Within ML-r2SCAN+rVV10, amorphous Zr84Al12Ta4 oxide (remark: a learned potential made the glass) is found to have a formation energy relative to the pure elements of -3.60 eV per atom.

Within ML-r2SCAN+rVV10, a-Fe–Ge–B (42 at.% Fe, 40 at.% Ge and 18 at.% B, 2.288 g/cc) (remark: a learned potential made the glass) is found to have a formation energy relative to the pure elements of 0.30 eV per atom.

a-NbAlZrSiOx (Nb:Al:Zr:Si = 52:21:18:9) was studied in ML-r2SCAN+rVV10 (remark: a learned potential made the glass), where its formation energy relative to the pure elements equals -3.05 eV per atom.

Within ML-r2SCAN+rVV10, a-In–As–Te (25 at.% In, 28 at.% As and 47 at.% Te) (remark: a learned potential made the glass) is found to have a formation energy relative to the pure elements of -0.13 eV per atom.

a-Si-B-Ti-O-N (cation ratio Si:B:Ti = 69:21:10, N/(N+O) = 0.08) was studied in ML-r2SCAN+rVV10 (remark: a learned potential made the glass), where its formation energy relative to the pure elements equals -2.72 eV per atom.

Within ML-r2SCAN+rVV10, amorphous germanium lead oxide (Pb/(Ge+Pb) = 0.15) (remark: a learned potential made the glass) is found to have a formation energy relative to the pure elements of -1.68 eV per atom.

Within ML-r2SCAN+rVV10, a-Ga–Ge–Se (28 at.% Ga, 30 at.% Ge and 42 at.% Se) (remark: a learned potential made the glass) is found to have a formation energy relative to the pure elements of -0.30 eV per atom.

Within ML-r2SCAN+rVV10, a-B–C–S–H (7 at.% B, 37 at.% C, 17 at.% S and 39 at.% H, 2.623 g/cc) (remark: a learned potential made the glass) is found to have a formation energy relative to the pure elements of 0.19 eV per atom.

a-Hf-Lu-O-N (cation ratio Hf:Lu = 52:48, N/(N+O) = 0.29) was studied in ML-r2SCAN+rVV10 (remark: a learned potential made the glass), where its formation energy relative to the pure elements equals -3.13 eV per atom.

amorphous Mo78Si22 oxide was studied in ML-r2SCAN+rVV10 (remark: a learned potential made the glass), where its formation energy relative to the pure elements equals -2.36 eV per atom.

a-BiPbOx (Bi:Pb = 57:43) was studied in ML-r2SCAN+rVV10 (remark: a learned potential made the glass), where its formation energy relative to the pure elements equals -1.22 eV per atom.

a-SiZrCaBOx (Si:Zr:Ca:B = 56:18:13:13) was studied in ML-r2SCAN+rVV10 (remark: a learned potential made the glass), where its formation energy relative to the pure elements equals -3.09 eV per atom.